| Compound | Symmetry | Functional | Remark | Estimated band gap with spin-orbit coupling [eV] |
|---|---|---|---|---|
| Tb₂SnSe₄ | Fd3̄m | ML-HSE06 | 4f levels left out | 1.5 |
| ScVSn | P4/nmm | ML-r2SCAN | - | 0.0 |
| Ba3NiSi2O8 | P21 | ML-HSE06 | - | 5.0 |
| RbThBTeS₃ | C2 | ML-r2SCAN | - | 2.1 |
| Ba3Nb3Sb4As2 | P-62m | ML-r²SCAN+rVV10 | - | 0.0 |
| La₆Ga₂Sb | Immm | ML-r2SCAN | - | 0.0 |
| NbBr₄ | Cmc2₁ | ML-r²SCAN+rVV10 | - | 0.9 |
| Sr6GaGe2AsS12 | P222 | ML-HSE06 | - | 2.4 |
| Ni2ZnP2 | C2/m | ML-HSE06 | - | 0.0 |
| Zr₄IrPd | Cmmm | ML-r2SCAN | - | 0.0 |
| TlCoInCl6 | C2 | ML-HSE06 | - | 3.8 |
| Nd₂PoO₂ | I4/mmm | ML-r2SCAN | 4f levels left out | 1.2 |
| Au₄MoO₅ | I4̄ | ML-r2SCAN | - | 0.7 |
| Pd₅Pt₂Zn₂ | P1̄ | ML-r2SCAN | - | 0.0 |
| MgNiSb₄ | P2₁/c | ML-r2SCAN | - | 0.0 |
| Li2Tl3AgGa6Se12 | R3 | ML-HSE06 | - | 2.1 |